Estimated by a model fitted to DFT

[ML-estimated r2SCAN+rVV10] Cmc21 WP2(010) on P6/mmm ThNi2(0001): interfacial work of separation = 3.98 J/m2
[ML-estimated r2SCAN+rVV10] Pt2Si(112) [I4/mmm] on a LaOBr(001) [P4/nmm] substrate (remark: this method failed a lab check: work of separation): interfacial work of separation = 0.35 J/m2
[ML-estimated r2SCAN+rVV10] K(110) [Im-3m] on a HoS(100) [Fm-3m] substrate: interfacial work of separation = 0.5 J/m2
[ML-estimated r2SCAN+rVV10] R32 Ni3Se2(10-11) on I41/amd YSi2(001): interfacial work of separation = 1.3 J/m2
[ML-estimated r2SCAN+rVV10] La(111) on Ta2C(0001) (anti-CdI2 structure) (remark: this method has passed no lab check, and failed one on pairs that react): interfacial work of separation = 3.06 J/m2
[ML-estimated r2SCAN+rVV10] Cmcm HfGe2(001) on Pm-3m PrHg(110): interfacial work of separation = 1.92 J/m2
[ML-estimated r2SCAN+rVV10] Pm-3m HfRu(110) on Cmcm Pd3Te2(010): interfacial work of separation = 3.05 J/m2
[ML-estimated r2SCAN+rVV10] P63/mmc CrSb(0001) on Fm-3m Pt(111): interfacial work of separation = 3.96 J/m2
[ML-estimated r2SCAN+rVV10] BaS(100) [Fm-3m] on a CuInTe2(110) [I-42d] substrate: interfacial work of separation = 0.4 J/m2
[ML-estimated r2SCAN+rVV10] NbB(010) [Cmcm] on a Zr(0001) [P63/mmc] substrate: interfacial work of separation = 4.45 J/m2
[ML-estimated r2SCAN+rVV10] LaMg2(100) [Fd-3m] on a PtGeSe(100) [Pca21] substrate (remark: this method failed a lab check: work of separation): interfacial work of separation = 2.44 J/m2
[ML-estimated r2SCAN+rVV10] Im-3m Ta(110) on I4/m Nb4N5(001): interfacial work of separation = 3.46 J/m2